Properties predicted by machine learning (not first-principles results):

* Fm-3m KI(110) on Pm-3m BaSnO3(110), fit 2: ML-r2SCAN+rVV10 with HSE06 band edges Ev(film) - Ev(substrate) 0.80 eV